formula & theory & areal energy density of the interface [J/m^2] \\
\hline
WIr3/Ga2AsSb(110) & ML-r2SCAN & 1.1 \\